MoCr2O5(100) slab (space group Pnma), from the bulk band edges by ML-HSE06 → VBM depth below vacuum 5.70 eV
W2BaTeO9(110) slab (space group P2_1), from the bulk band edges by ML-HSE06 → VBM depth below vacuum 7.94 eV
Ti3Rb6Te4Se2S3(116) slab (space group I-4m2), from the bulk band edges by ML-r2SCAN+rVV10 → VBM depth below vacuum 4.47 eV
Mg5Se3S2(10-12) slab (space group P6_3/mmc), from the bulk band edges by ML-r2SCAN+rVV10 → VBM depth below vacuum 5.35 eV
SrTe3O8 (space group C2/c), (20-1) surface, from the bulk band edges by ML-HSE06 → VBM depth below vacuum 6.84 eV
CdCaO3(10-10) slab (space group P6_3/mmc), from the bulk band edges by ML-r2SCAN+U → VBM depth below vacuum 4.79 eV
Be23Si3P14(010) slab (space group Pm), from the bulk band edges by ML-HSE06 → VBM depth below vacuum 4.65 eV
Na3SbSe3(210) slab (space group P2_13), from the bulk band edges by ML-r2SCAN+rVV10 → VBM depth below vacuum 4.98 eV